crystal  symmetry  theory  efficiency of an ideal solar cell 0.5 μm thick by direct absorption [%]
Li4Ga3Sn3O12(BH4)  P-43n  ML-r2SCAN shifted to the HSE06 gap  0
Na2SiS4  Pmmm, No. 47  ML-r2SCAN+rVV10 shifted to the HSE06 gap  0
Fr2PuBr5Cl  I4mm  ML-r2SCAN+rVV10 shifted to the HSE06 gap  11
C14H15N3O3  P-1, No. 2  ML-r2SCAN+rVV10 shifted to the HSE06 gap  3
copper zinc uranium oxide CuZnUO5  C2/c, No. 15  ML-r2SCAN shifted to the HSE06 gap with spin–orbit coupling  3
Cd2VSe3(PSe4)  P1  ML-r2SCAN shifted to the HSE06 gap  25
K2MgPa2Te3Se3  C2/m, No. 12  ML-r2SCAN+rVV10 shifted to the HSE06 gap  15
CsNaCoPt2S4  R3m, No. 160  ML-r2SCAN+rVV10 shifted to the HSE06 gap  19
potassium tin arsenide K2SnAs2  Ibam, No. 72  ML-r2SCAN+rVV10 shifted to the HSE06 gap  21
NiAs2O4  P4_2/mbc, No. 135  ML-r2SCAN shifted to the HSE06 gap  0
Cs8C3NCl28  R-3c, No. 167  ML-r2SCAN+rVV10 shifted to the HSE06 gap  16
holmium copper scandium oxide Ho2Cu3ScO6  P6_3/mcm, No. 193  ML-r2SCAN shifted to the HSE06 gap  0
Ag6TeS2  P31m  ML-r2SCAN+rVV10 shifted to the HSE06 gap  22
TbAs3S6  P2_1/m, No. 11  ML-r2SCAN+rVV10 shifted to the HSE06 gap  24
thallium strontium fluoride Tl2SrF8  I-42m, No. 121  ML-r2SCAN shifted to the HSE06 gap  0
Y9InSi3S21  R3, No. 146  ML-r2SCAN shifted to the HSE06 gap  2